Surrogate-model predictions

Within ML-predicted HSE06, F on the Ge site beside As on the Ge site in α-Ge is found to have a binding energy (positive if they attract) (As_Ge(+1) + F_Ge(-1) → As_Ge–F_Ge(0)) of 1.33 eV.
Within estimated HSE06, an In_Ga substitution next to an extra, interstitial Cr atom in zinc-blende GaAs in F-43m is found to have a fixed-charge binding energy (q = 0) of 0.08 eV.
Within ML-estimated HSE06, the nearest-neighbour pair of one Lu atom in place of a host Si atom and one Cd atom in place of a host Si atom in zircon (ZrSiO4) is found to have a charge-conserving binding energy for Cd_Si(+1) + Lu_Si(0) → Cd_Si–Lu_Si(+1) of 0.54 eV.
A Cl atom occupying an O site paired with a V_O vacancy in hexagonal La2O3 was studied in estimated HSE06, where its association energy for Cl_O(0) + v_O(-2) → Cl_O–v_O(-2) equals 0.41 eV.
Within ML-estimated HSE06, the nearest-neighbour pair of substitutional B on the Hf site and one F atom in place of a host O atom in hafnon, HfSiO4 is found to have a binding energy of the pair in charge state -3 of 0.47 eV.
Within surrogate HSE06, Al on Ga's site next to Li on In's site in InGaZnO4 in P2/m (an ordered alloy) is found to have an energy gain upon Al_Ga(0) + Li_In(-1) → Al_Ga–Li_In(-1) of 0.03 eV.
A complex of an empty W lattice site and Ga at a site normally held by W at nearest-neighbour separation in bulk 2H-WSe2 was studied in estimated HSE06, where its pair binding energy for a Fermi level at mid-gap equals 0.57 eV.
The 1NN complex of the Li_Al substitutional defect with the Zn-on-Al substitution in α-Al2O3 in R-3c was studied in estimated HSE06, where its reaction energy gain for Li_Al(0) + Zn_Al(-1) → Li_Al–Zn_Al(-1) equals 0.39 eV.
The nearest-neighbour configuration of W at a site normally held by Hf and one Sc atom in place of a host Hf atom in polar orthorhombic HfO2 was studied in ML-HSE06, where its binding energy of the -7 complex equals -0.64 eV.
The B_Al-O_N complex in w-AlN was studied in ML-HSE06, where its E_B (neutral) equals 0.9 eV.
Sn on C's site next to vanadium (V, which isn't a vacancy) on Si's site in 4H-SiC in P63mc was studied in ML-HSE, where its binding energy for Fermi energy at the conduction band edge (positive means attraction) equals 0.69 eV.
Yttrium in place of one tungsten atom paired with an extra, interstitial manganese atom in bulk 2H-WS2 was studied in surrogate HSE06, where its pair binding energy for a Fermi level at mid-gap equals 2.19 eV.
A complex of an extra, interstitial H atom and a Li_i interstitial in MgO in Fm-3m was studied in ML-estimated HSE06, where its binding energy of the +2 complex equals -0.22 eV.
The nearest-neighbour pair of Fe occupying one Si site and substitutional Ca on the Si site in orthorhombic Si2N2O was studied in surrogate HSE06, where its binding energy in the neutral charge state equals 1.09 eV.
Within ML-HSE06, one F atom in an interstitial position and one O atom in an interstitial position on neighbouring sites in α-GaN is found to have a binding energy (positive if they attract) (F_i(-1) + O_i(0) → F_i–O_i(-1)) of 0.9 eV.
A C_Si substitution next to gallium replacing a silicon atom in β-Si3N4 was studied in ML-predicted HSE06, where its binding energy for all-neutral constituents equals 0.93 eV.
The Be_In-Si_Ga pair in In0.5Ga0.5As, with In and Ga in alternate (001) planes (the real alloy is mostly random) was studied in ML-estimated HSE06, where its binding energy of the neutral pair equals 0.87 eV.
The nearest-neighbour pair of a single Ge vacancy and Li on the Ge sublattice in rutile GeO2 in P42/mnm was studied in surrogate HSE06, where its reaction energy gain for Li_Ge(-3) + v_Ge(0) → Li_Ge–v_Ge(-3) equals 1.08 eV.
Within ML-HSE06, a nearest-neighbor pair of a Fe_Mo substitution and an As_S substitution in bulk 2H-MoS2 is found to have a complex binding energy with E_F at mid-gap of -0.05 eV.
Fe substituting for Zr next to a Ni atom at an interstitial site in monoclinic ZrO2 was studied in ML-HSE06, where its binding energy (positive if they attract) (Fe_Zr(0) + Ni_i(+2) → Fe_Zr–Ni_i(+2)) equals 0.91 eV.
Within ML-HSE06, Ga on Si's site next to interstitial Na in zinc-blende SiGe (an ordered alloy) is found to have an energy released by the reaction Ga_Si(-1) + Na_i(+1) → Ga_Si–Na_i(0) of 0.44 eV.
The F_O-Ti_Sc complex in bixbyite Sc2O3 was studied in surrogate HSE06, where its neutral binding energy equals 0.92 eV.
Within ML-estimated HSE06, Ti on Ga's site next to interstitial F in β-Ga2O3 in C2/m is found to have a charge-conserving binding energy for Ti_Ga(+1) + F_i(0) → Ti_Ga–F_i(+1) of 0.25 eV.
O on Si's site next to interstitial Cu in α-quartz SiO2 was studied in surrogate HSE06, where its binding energy of the +2 complex equals 0.47 eV.
Within ML-HSE06, a Li atom at an interstitial site beside substitutional Ba on the Zn sublattice in wurtzite ZnO is found to have a binding energy (positive if they attract) (Ba_Zn(0) + Li_i(+1) → Ba_Zn–Li_i(+1)) of 0.14 eV.
Substitutional P on the Si sublattice next to an extra, interstitial Si atom in diamond cubic Si in Fd-3m was studied in surrogate HSE06, where its binding energy when E_F lies at the conduction band's bottom equals 1.51 eV.
The first-neighbour pair formed by a single N atom replacing O and Sr at a site normally held by In in bixbyite In2O3 was studied in ML-predicted HSE06, where its binding energy, neutral complex from neutral partners equals 1.41 eV.
Substitutional Ta on the Y site and Zr substituting for Y side by side in cubic Y2O3 in Ia-3 was studied in estimated HSE06, where its binding energy (positive if they attract) (Ta_Y(0) + Zr_Y(-1) → Ta_Y–Zr_Y(-1)) equals 0.47 eV.
A nearest-neighbor pair of Sb replacing a B atom and As replacing a B atom in zinc-blende BAs was studied in ML-HSE06, where its binding energy for E_F pinned at mid-gap equals -0.23 eV.
The Be_Ti-Nb_Ti pair in rutile TiO2 in P42/mnm was studied in ML-predicted HSE06, where its pair binding energy at total charge +1 equals 0.21 eV.
Within estimated HSE06, As at a site normally held by C adjacent to an extra Mn atom between lattice sites in diamond is found to have an energy released by the reaction As_C(+1) + Mn_i(+1) → As_C–Mn_i(+2) of -0.65 eV.
A single Cu atom replacing B in the first coordination shell of Ti on the B sublattice in h-BN was studied in ML-estimated HSE06, where its binding energy (positive if they attract) (Fermi level at the conduction band's bottom) equals -0.18 eV.